Machine-learning estimates, not calculations

{"formula": "zinc-blende GaAs", "case": "W_i migration, 2+ charge state", "xc": "surrogate DFT-r2SCAN", "migration barrier [eV]": 1.17}
{"formula": "wurtzite ZnO", "case": "Cl–N defect pair (Cl_O–N_i)", "xc": "estimated DFT-HSE06", "remark": "shallow levels aren't counted", "(0/+) defect level above the top of the valence band [eV]": 0.89}
{"formula": "cubic BAs", "case": "O–Sr defect pair (O_As–Sr_B)", "xc": "surrogate DFT-HSE06", "remark": "shallow levels aren't counted", "(2-/-) defect level above the top of the valence band [eV]": 1.76}
{"formula": "zinc-blende InP", "case": "migration of the Te_P–v_P pair, 2- charge state", "xc": "estimated DFT-r2SCAN", "migration barrier [eV]": 2.72}
{"formula": "zinc-blende ZnSe", "case": "Cd–Li defect pair (Cd_Zn–Li_Zn)", "xc": "ML-estimated DFT-HSE06", "pair binding energy (Fermi energy at the valence band edge, > 0 is attractive) [eV]": 0.07}
{"formula": "ordered zinc-blende Si0.5Ge0.5", "case": "Re_i migration, 1+ charge state", "xc": "estimated DFT-r2SCAN", "migration barrier [eV]": 1.4}
{"formula": "C", "sg": "Fd-3m", "case": "Br on C's site next to N on C's site", "xc": "ML-estimated DFT-HSE06", "pair binding energy (neutral pair from neutral constituents, > 0 is attractive) [eV]": 3.41}
{"formula": "wurtzite GaN", "case": "F–Na defect pair (F_N–Na_i)", "xc": "surrogate DFT-HSE06", "remark": "shallow levels aren't counted", "(+/3+) defect level above the top of the valence band [eV]": 1.96}